A machine-learned model estimated all of the following values to approximate the stated functional; they are not calculations or measurements. Some random noise has been added.

With the surrogate HSE06 functional, the defect-pair binding energy (all species neutral, positive for attraction) for one Bi atom in place of a host O atom directly beside Zr at an interstitial site in ZrO2 (P21/c) works out to 2.50 eV.
With exchange and correlation described by surrogate HSE06, the defect binding energy (pair and separate parts all uncharged, positive means bound) for W occupying one Zn site next to substitutional N on the Te site in ZnTe (F-43m) is 3.12 eV.
If you need the film-substrate work of separation (including relaxation, with the impurity remaining on the surface where it is more stable) for the interface between AgMg(110) and aluminium diboride-type ScB2(10-11) containing 0.17 ML of Cl (remark: this method has passed no lab check, and failed one on pairs that react), surrogate r2SCAN+rVV10 gives 1.10 J/m².
[surrogate r2SCAN] The relaxed work of separation (impurity left on the energetically preferred surface) for an overlayer of Ta(110) on TiN(001) (rock salt structure) with S at 0.17 monolayer coverage at the buried interface (remark: not checked against measurements) is 0.35 J/m2.
The pair binding energy that surrogate HSE06 assigns to a pair of adjacent defects in monolayer MoS2 comprising Sb substituting for S and one Li atom adsorbed on the sheet (remark: all defects neutral) is 1.28 eV.
For the Bi(0001)/YOF(0001) (rhombohedral oxyfluoride structure) boundary decorated with a sheet density of 1.2e15 F atoms per cm² (remark: not checked against measurements), we find the surrogate r2SCAN work of separation to be 0.20 J/m2.
